Crystal & Space group & Functional & Remark & ω_max(Γ) [1/cm] \\
\hline
tetragonal PbS2Y2Zr2 & P4/nmm, tetragonal & ML-r2SCAN & without LO-TO splitting & 343 \\
orthorhombic AgDySe2 & P2_12_12_1, orthorhombic & ML-r²SCANh & without LO-TO splitting & 205 \\
orthorhombic Al2AuCu6GaSc & Pnma, orthorhombic & ML-r2SCAN & without LO-TO splitting & 319 \\
Ba2RaY2CoF14 & Pm & ML-r²SCAN0 & without LO-TO splitting & 503 \\
rhombohedral Al2MgO6Si & R-3m, rhombohedral & ML-r²SCAN0 & without LO-TO splitting & 958 \\
orthorhombic Nb2V & Pmma, orthorhombic & ML-r2SCAN & without LO-TO splitting & 252 \\
monoclinic BaGa2In2Pt2Ti2 & P2/m, monoclinic & ML-r2SCAN & without LO-TO splitting & 265 \\
Na2AlSi3Se8(SeH) & P-1 & ML-r2SCAN & without LO-TO splitting & 1099 \\
CuCrZrSe4 & P4122 & ML-r2SCAN & without LO-TO splitting & 286 \\
monoclinic Al2Br8Sn & C2/m, monoclinic & ML-HSEsol & without LO-TO splitting & 439 \\
SrHfGe2O7 & C2 & ML-r²SCAN+rVV10 & without LO-TO splitting & 893 \\
orthorhombic BiIO2Sr & Pnma, orthorhombic & ML-HSE06+D3 & without LO-TO splitting & 593 \\
rhombohedral BaSnTe2 & R-3m, rhombohedral & ML-r2SCAN & without LO-TO splitting & 121 \\
cubic O3TeZn4 & P-43m, cubic & ML-B3LYP & without LO-TO splitting & 460 \\
monoclinic B6F5NO18Sr10 & C2/c, monoclinic & ML-r2SCAN & without LO-TO splitting & 1536 \\
hexagonal KNbTe2 & P6_3/mmc, hexagonal & ML-r2SCAN & without LO-TO splitting & 241 \\